Machine-learning estimates, not calculations

| Crystal | Symmetry | Case | Functional | Remark | Result |
|---|---|---|---|---|---|
| monoclinic ZrO2 | P21/c | C on O's site next to Zn on Zr's site | surrogate DFT-HSE06 | - | pairing energy (positive if bound) for C_O (q = +2) + Zn_Zr (q = -2) ⇌ (C_O–Zn_Zr) (q = 0) 2.38 eV |
| cubic calcium fluoride | - | nitrogen–sulfur defect pair (N_i–S_F) | surrogate DFT-HSE06 | shallow levels aren't counted | transition level ε(5+/4+) measured from the VBM 0.83 eV |
| CuAu-I ordered InGaAs2 | P-4m2 | Sc on In's site next to Zn on Ga's site, an ordered alloy | estimated DFT-HSE06 | - | pairing energy (positive if bound) for neutral pair from neutral constituents -0.02 eV |
| zincblende SiGe | F-43m, No. 216 | manganese–vacancy defect pair (Mn_i–Vac_Ge), an ordered alloy | ML-DFT-HSE06 | shallow levels aren't counted | transition level ε(1-/2-) measured from the VBM 1.08 eV |
| wurtzite gallium(III) nitride | - | oxygen–magnesium defect pair (O_i–Mg_Ga) | surrogate DFT-HSE06 | shallow levels aren't counted | transition level ε(1-/3-) measured from the VBM 3.13 eV |
| θ-aluminum oxide | - | zirconium–fluorine defect pair (Zr_Al–F_O) | ML-predicted DFT-HSE06 | - | pairing energy (positive if bound) for neutral pair from neutral constituents 1.72 eV |
| zincblende zinc telluride | - | germanium–fluorine defect pair (Ge_Zn–F_Te) | surrogate DFT-HSE06 | shallow levels aren't counted | transition level ε(1+/1-) measured from the VBM 1.57 eV |
| polar orthorhombic hafnia | Pca2_1, No. 29 | phosphorus–nickel defect pair (P_Hf–Ni_Hf) | estimated DFT-HSE06 | - | pairing energy (positive if bound) for Ni_Hf (q = -2) + P_Hf (q = +1) ⇌ (Ni_Hf–P_Hf) (q = -1) 0.83 eV |
| tungstenite (tungsten disulphide) | P6_3/mmc, No. 194 | yttrium–selenium defect pair (Y_W–Se_S) | surrogate DFT-HSE06 | shallow levels aren't counted | transition level ε(0/1-) measured from the VBM 0.25 eV |
| zincblende indium(III) phosphide | - | nitrogen–arsenic defect pair (N_i–As_In) | surrogate DFT-HSE06 | shallow levels aren't counted | transition level ε(1+/0) measured from the VBM 1.1 eV |
| disilicon dinitride oxide (Si2N2O) | Cmc2_1, No. 36 | zinc–iron defect pair (Zn_Si–Fe_Si) | ML-predicted DFT-HSE06 | shallow levels aren't counted | transition level ε(0/1-) measured from the VBM 1.09 eV |
| carbon (C) | Fd-3m, No. 227 | nickel–gold defect pair (Ni_i–Au_C) | ML-estimated DFT-HSE06 | - | pairing energy (positive if bound) for Au_C (q = -1) + Ni_i (q = +1) ⇌ (Au_C–Ni_i) (q = 0) 3.88 eV |
| zincblende zinc sulphide | F-43m, No. 216 | silicon–rhenium defect pair (Si_Zn–Re_Zn) | surrogate DFT-HSE06 | - | pairing energy (positive if bound) for Re_Zn (q = 0) + Si_Zn (q = +2) ⇌ (Re_Zn–Si_Zn) (q = +2) 0.22 eV |
| c-silicon | - | indium–chlorine defect pair (In_Si–Cl_Si) | ML-estimated DFT-HSE06 | shallow levels aren't counted | transition level ε(2+/1+) measured from the VBM 0.59 eV |
| 4H-SiC | P63mc | C on Si's site next to Sb on Si's site | ML-predicted DFT-HSE06 | - | pairing energy (positive if bound) for C_Si (q = 0) + Sb_Si (q = +1) ⇌ (C_Si–Sb_Si) (q = +1) 0.17 eV |
| zinc-blende GaP | F-43m | Cl on P's site next to interstitial K | estimated DFT-HSE06 | shallow levels aren't counted | transition level ε(2+/1+) measured down from the CBM 1.16 eV |
| hexagonal boron nitride | - | oxygen–chlorine defect pair (O_N–Cl_N) | estimated DFT-HSE06 | - | pairing energy (positive if bound) for neutral pair from neutral constituents 1.1 eV |
| β-gallium(III) oxide | C2/m, No. 12 | molybdenum interstitial migration, 3+ charge state | ML-estimated DFT-r2SCAN | - | migration barrier 1.38 eV |
| wurtzite AlN | P63mc | La on Al's site next to interstitial Cr | surrogate DFT-HSE06 | - | pairing energy (positive if bound) for La_Al (q = 0) + Cr_i (q = +2) ⇌ (La_Al–Cr_i) (q = +2) 0.49 eV |
| rutile SnO2 | P42/mnm | Mo on Sn's site next to a vacancy of O | surrogate DFT-HSE06 | shallow levels aren't counted | transition level ε(2+/1+) measured from the VBM 2.27 eV |
| β-Si3N4 | P63/m | Li on Si's site next to interstitial H | ML-DFT-HSE06 | - | pairing energy (positive if bound) for Li_Si (q = -3) + H_i (q = +1) ⇌ (Li_Si–H_i) (q = -2) 3.41 eV |
| BAs | F-43m | Mn migration by the interstitial mechanism, zinc-blende, charge +1 | surrogate DFT-r2SCAN | - | migration barrier 1.97 eV |
| rocksalt titanium monocarbide | Fm-3m, No. 225 | migration of the O_Ti–Vac_Ti pair | ML-predicted DFT-r2SCAN | - | migration barrier 5.14 eV |
| rhombohedral LAO | R-3c, No. 167 | yttrium–iron defect pair (Y_Al–Fe_La) | ML-estimated DFT-HSE06 | - | pairing energy (positive if bound) for E_F = E_v + E_g/2 0.5 eV |